Estimates, from a fitted model

# ML-estimated volume per atom [Å^3]; ML-estimated Debye temperature [K]; ML-estimated microhardness [GPa]; ML-estimated room-temperature thermal conductivity [W/(cm K)]
iron(IV) fluoride 12.9, 290, 2.2, 0.028
ReIn₃O₈ 11.9, 420, 8, 0.059
YbGa₂C₄Cl₇O₄ 23, 180, 2.1, 0.019
C₁₅H₁₈K₈HgO₄ 13.3, 230, 1.5, 0.015
Rb₂NbTi₃HO₉ (space group P-1, No. 2) 13.8, 390, 5.8, 0.016
TiFe₀.₇H₁.₉Ru₀.₃ 8.1, 540, 7.0, 0.12
ZnH₃C₅I₂Br₂N 20, 150, 1.8, 0.014
Cs6VBi6S23 30, 160, 1.0, 0.0056